A fitted model's guesses for materials that may not exist (not first-principles results).

Calculations on a-TeO2–ZrO2 (65 mol% TeO2, 35 mol% ZrO2) with ML-r2SCAN with HSE06's shift (remark: a learned potential made the glass; this method failed a lab check) yield a predicted Eg (Tauc) of 3.76 eV. With ML-r2SCAN+rVV10, we obtain for the (110) surface of tetragonal NaMg2AlTe4 in I-42m, no. 121 an E_vac − E_VBM of 5.64 eV. With ML-r2SCAN+rVV10, we obtain for Rb9ScGa2Sb4Te18 in P2/c (temperature: 300) an average lattice thermal conductivity κL at room temperature without isotope scattering (Boltzmann transport equation, r2SCAN) of 0.265 W/mK. With ML-HSE06 on a learned potential's paths, we obtain for Pb_i migration in triclinic P2PtPbO8 in P-1, no. 2 (ion charge: 2, path: the easiest) a migration energy barrier of 0.62 eV. Calculations on orthorhombic Cs2KLuSb2 in Ibam, no. 72 with ML-r2SCAN+rVV10 yield a conduction-band effective mass of 0.88 m₀. Calculations on the interface of LaAl0.75Sc0.25O3 with AgSbO3 on a (001) YLuO3 substrate with an ML model of a dielectric-dependent hybrid + SOC (remark: this method failed a lab check) yield a conduction-band offset (AgSbO3 minus LaAl0.75Sc0.25O3) of -4.04 eV. Calculations on a Zr2Si contact to InP (110) with ML-r2SCAN with HSE06 band edges (remark: this method failed a lab check) yield an electron barrier height of 0.33 eV. With ML-r2SCAN, we obtain for the neutral oxygen vacancy in monoclinic DyMoO4Cl in C2/m, no. 12 (O-rich regime) a ΔEf of 5.09 eV. Calculations on orthorhombic Li2ZnSi3B3SbO14 in Pmn21, no. 31 with ML-r2SCAN yield a static dielectric constant of 8.2. With ML-r2SCAN, we obtain for a-(Ta2O5)0.65(Y2O3)0.35 (remark: a learned potential made the glass) a predicted band gap (tail states included) of 3.81 eV. Calculations on tetragonal SmRh2B2C in I4/mmm, no. 139 with ML-r2SCAN+rVV10 yield a formation enthalpy of -0.68 eV per atom. With ML-r2SCAN, we obtain for Mo2TaBe2 in Immm a predicted energy gap of 0.00 eV. With an ML model of the study of adsorption in HSE06+D4 (starting from r2SCAN's structures), we obtain for the (71-1) surface of Ti16N21 in C2/m an E_ads of CO (HSE06+D4) of -1.36 eV. Calculations on the interface of β-Al1.25Ga0.75O3 with β-Al0.5In0.25Ga1.25O3 on a (−201) β-Ga2O3 substrate with an ML model of a dielectric-dependent hybrid + SOC (remark: this method failed a lab check) yield a valence-band offset (β-Al1.25Ga0.75O3 minus β-Al0.5In0.25Ga1.25O3) of -0.42 eV. Calculations on a PdZn contact to InAs (001) with ML-r2SCAN with HSE06 band edges (remark: this method failed a lab check) yield an electron barrier height of -0.37 eV. With ML-r2SCAN+rVV10 with HSE06 band edges, we obtain for Cd (0001) deposited on SnO2-terminated cubic perovskite-type BaSnO3 (001) an electron barrier height of -0.15 eV. Calculations on tetragonal EuAu2B2N in I4/mmm, no. 139 with ML-r2SCAN yield a shear modulus of elasticity of 56 GPa. Calculations on the (010) surface of orthorhombic SrHgTe2 in Pca21, no. 29 with ML-r2SCAN+rVV10 yield an E_vac − E_VBM of 5.59 eV. Calculations on the interface of KTaO3 with La0.5Y0.5Al0.25Sc0.75O3 on a (001) LaScO3 substrate with an ML model of a dielectric-dependent hybrid + SOC (remark: this method failed a lab check) yield a valence-band offset (KTaO3 minus La0.5Y0.5Al0.25Sc0.75O3) of 0.06 eV. Calculations on InGaP2 with an amorphous Zr2Tb2O7 overlayer with ML-r2SCAN with hybrid band edges (remark: a learned potential made the glass; this method failed a lab check; 4f levels left out) yield an electron tunneling barrier of 1.69 eV. Calculations on MgPt(BO3)2 in R-3 with ML-r2SCAN yield a static dielectric constant of 7.8. Calculations on a chromium substitutional on magnesium in tetragonal Cu2MgSiTe4 in I-42m, no. 121 with ML-r2SCAN+rVV10 with HSE06 band edges (remark: further charges may be stable) yield a transition level ε(−1/0) measured from the VBM of 1.05 eV. With ML-r2SCAN, we obtain for the neutral calcium vacancy in orthorhombic Ca3Li4Si4 in Immm, no. 71 (Ca-rich regime) a ΔEf of 2.81 eV. With ML-r2SCAN with HSE06 band edges, we obtain for a VPd2 contact to Ge (001) (remark: this method failed a lab check) an electron barrier height of 0.63 eV. With ML-r2SCAN with HSE06 band edges, we obtain for an IrGa contact to AlAs (110) (remark: this method failed a lab check) an electron barrier height of 0.90 eV. Calculations on a-Al2O3–Ta2O5 (82 mol% Al2O3, 18 mol% Ta2O5) with ML-r2SCAN (remark: a learned potential made the glass) yield a ΔEf of -3.07 eV per atom. Calculations on Li vacancy in Li2O in Fm-3m with ML-r2SCAN with HSE06 band edges (remark: further charges may be stable) yield a transition level ε(−1/0) measured from the VBM of 1.39 eV. Calculations on tetragonal LaRu12 in I4/mmm, no. 139 with ML-r2SCAN yield a B0 of 250 GPa. Calculations on monoclinic SrGa6Ge7O24 in P21/m, no. 11 with ML-r2SCAN yield a mh* of 8.9 m₀. With an ML model of a dielectric-dependent hybrid + SOC, we obtain for β-AlGaO3/β-Al0.25In0.25Ga1.5O3 on β-Ga2O3(001) (remark: this method failed a lab check) a valence-band offset (β-AlGaO3 minus β-Al0.25In0.25Ga1.5O3) of -0.12 eV. Calculations on P63/mmc La(0001) on Ia-3 In2O3(110) with ML-r2SCAN+rVV10 with HSE06 band edges (remark: this method failed a lab check) yield an electron barrier height of -0.60 eV. Calculations on the (01-17) surface of trigonal Ta3C2 in P-3m1, no. 164 with ML-RPBE yield a RPBE Ead(OH) of -1.88 eV.